Estimates for ideal, clean interfaces

At the ML-predicted r2SCAN+rVV10 level, PrH2(111) on a TaS3(10-1) substrate shows a work of separation of 1.21 J m-2.